Surrogate-model predictions

α-quartz germanium dioxide, defect pair of Sc substituting for Ge and interstitial O; ML-DFT-HSE06 (remark: shallow levels aren't counted); acceptor ionization energy (1-/0): 2.71 eV
InGaZnO4 (IGZO) [P2/m, No. 10], defect pair of Re substituting for In and H in an interstitial position, atomically ordered alloy; surrogate DFT-HSE06; E_b for Re_In^3+ + H_i^1+ -> (Re_In–H_i)^4+ (isolated defects minus complex): -0.78 eV
zinc-blende GaAs [F-43m], interstitial Ga next to interstitial Li; ML-estimated DFT-HSE06; E_b for Ga_i^1+ + Li_i^1+ -> (Ga_i–Li_i)^2+ (isolated defects minus complex): -0.07 eV
hafnon (hafnium silicate), defect pair of C substituting for O and Ti substituting for Hf; ML-DFT-HSE06 (remark: shallow levels aren't counted); trap level E_t − E_v (0/1+): 3.1 eV
ZnSe [F-43m], Ni migration by the interstitial mechanism, zinc-blende, charge +2; ML-DFT-r2SCAN; migration barrier: 0.54 eV
3C-silicon carbide [F-43m, No. 216], defect pair of Au substituting for Si and F in an interstitial position; ML-predicted DFT-HSE06; E_b for Au_Si^1- + F_i^1+ -> (Au_Si–F_i)^0 (isolated defects minus complex): 1.32 eV
sapphire (alumina), defect pair of C substituting for O and Li substituting for Al; surrogate DFT-HSE06; E_b for Fermi energy at mid-gap (isolated defects minus complex): -0.1 eV
GaN (gallium nitride), P–vacancy pair moving on the N sublattice, 1- charge state; estimated DFT-r2SCAN; migration barrier: 4.31 eV
GaP (gallium phosphide), defect pair of the Ga vacancy and C in an interstitial position; estimated DFT-HSE06 (remark: shallow levels aren't counted); trap level E_t − E_v (2-/1-): 1.73 eV
molybdenite (molybdenum disulfide) [P63/mmc, No. 194], defect pair of the Mo vacancy and Be in an interstitial position; estimated DFT-HSE06 (remark: shallow levels aren't counted); trap level E_t − E_v (2-/1-): 1.29 eV
Si (silicon), defect pair of Fe in an interstitial position and Na in an interstitial position; ML-predicted DFT-HSE06; E_b for neutral pair from neutral constituents (isolated defects minus complex): 0.15 eV
α-quartz silica, migration of the Cu interstitial, 1- charge state; ML-DFT-r2SCAN; migration barrier: 0.2 eV
HfZrO4 (HZO) [Pc, No. 7], defect pair of Cu in an interstitial position and interstitial Hf, atomically ordered alloy; ML-DFT-HSE06 (remark: shallow levels aren't counted); trap level E_t − E_v (1+/3+): 4.24 eV
monoclinic zirconia [P21/c, No. 14], defect pair of Li substituting for Zr and N substituting for O; ML-estimated DFT-HSE06 (remark: shallow levels aren't counted); trap level E_t − E_v (4-/2-): 2.88 eV
hexagonal lanthanum oxide, defect pair of Mn substituting for La and Li in an interstitial position; surrogate DFT-HSE06 (remark: shallow levels aren't counted); trap level E_t − E_v (3-/2-): 5.29 eV
m-hafnium oxide, defect pair of Ba substituting for Hf and Se substituting for O; ML-predicted DFT-HSE06; E_b for Ba_Hf^2- + Se_O^0 -> (Ba_Hf–Se_O)^2- (isolated defects minus complex): 0.62 eV
ceria (CeO2), defect pair of Zn substituting for Ce and N in an interstitial position; surrogate DFT-HSE06; E_b for Zn_Ce^2- + N_i^3+ -> (Zn_Ce–N_i)^1+ (isolated defects minus complex): 2.55 eV
Cu2O [Pn-3m], Na on Cu's site next to interstitial Li; estimated DFT-HSE06; E_b for Na_Cu^0 + Li_i^1+ -> (Na_Cu–Li_i)^1+ (isolated defects minus complex): 0.14 eV
β-gallium oxide, Cu–vacancy pair moving on the Ga sublattice, 5- charge state; ML-DFT-r2SCAN; migration barrier: 1.84 eV
2H-tungsten diselenide, defect pair of Ga substituting for W and F in an interstitial position; surrogate DFT-HSE06; E_b for Ga_W^0 + F_i^1- -> (Ga_W–F_i)^1- (isolated defects minus complex): 0.24 eV
wurtzite ZnO [P63mc], Hf on Zn's site next to Ti on Zn's site; ML-predicted DFT-HSE06 (remark: shallow levels aren't counted); trap level E_t − E_v (3+/4+): 1.47 eV
zinc-blende CdTe [F-43m], As on Te's site next to interstitial C; ML-DFT-HSE06; E_b for As_Te^1- + C_i^0 -> (As_Te–C_i)^1- (isolated defects minus complex): 0.52 eV
beta-Si3N4 [P63/m], Be on Si's site next to Zn on Si's site; ML-estimated DFT-HSE06 (remark: shallow levels aren't counted); donor ionization energy (0/1+): 5.67 eV
Ge (germanium), defect pair of H in an interstitial position and Ni in an interstitial position; ML-DFT-HSE06; E_b for H_i^1+ + Ni_i^0 -> (H_i–Ni_i)^1+ (isolated defects minus complex): 0.31 eV
Si2N2O [Cmc21], Ga on Si's site next to interstitial N; ML-estimated DFT-HSE06 (remark: shallow levels aren't counted); trap level E_t − E_v (4-/2-): 5.31 eV
C (carbon) [Fd-3m, No. 227], defect pair of a substitutional Mg impurity and F in an interstitial position; surrogate DFT-HSE06; E_b for Mg_C^1- + F_i^1- -> (Mg_C–F_i)^2- (isolated defects minus complex): 0.91 eV
zircon-type ZrSiO4, Te–vacancy pair moving on the O sublattice, neutral charge state; ML-estimated DFT-HSE06; migration barrier: 4.19 eV
AlN (aluminum nitride), defect pair of As substituting for N and Zr substituting for Al; ML-predicted DFT-HSE06 (remark: shallow levels aren't counted); trap level E_t − E_v (2+/3+): 0.32 eV
zinc-blende boron arsenide, migration of the Br interstitial, 1+ charge state; ML-DFT-r2SCAN; migration barrier: 1.65 eV
hexagonal boron nitride, defect pair of a B-on-N antisite defect and Sn substituting for B; ML-predicted DFT-HSE06; E_b for B_N^0 + Sn_B^1+ -> (B_N–Sn_B)^1+ (isolated defects minus complex): 1.73 eV
alpha-tin monoxide [P4/nmm, No. 129], defect pair of La substituting for Sn and Zr substituting for Sn; ML-DFT-HSE06; E_b for neutral pair from neutral constituents (isolated defects minus complex): 0.08 eV
2H-WS2 [P63/mmc], Ti on W's site next to interstitial Fe; estimated DFT-HSE06; E_b for Ti_W^2- + Fe_i^1+ -> (Ti_W–Fe_i)^1- (isolated defects minus complex): 1.26 eV